Machine-learning estimates, not calculations

I4/mmm Pt2Si(101) on P63/mmc ScTe(10-13)
functional: ML-r2SCAN+rVV10
work of interfacial separation: 2.71 J m-2

PaN(100)/Mo2N(001)
functional: ML-r2SCAN+rVV10
work of interfacial separation: 2.9 J m-2

Fm-3m CaF2(110) on I-42d ZnGeP2(110)
functional: ML-r2SCAN+rVV10
work of interfacial separation: 0.75 J m-2

RhSi(100)/BaSnO3(100)
functional: ML-r2SCAN+rVV10
remark: this method failed a lab check: work of separation
work of interfacial separation: 1.69 J m-2